Estimated by a model fitted to DFT

At the ML-predicted HSE06 level, a Be_i interstitial beside a tungsten atom occupying a gallium site in α-GaN shows a binding energy for all-neutral constituents of 1.16 eV.